Estimated by a model fitted to DFT

According to surrogate r2SCAN+rVV10, sodium(100) deposited on hafnium nitride (100) has an ideal work of separation of 0.59 J/m^2.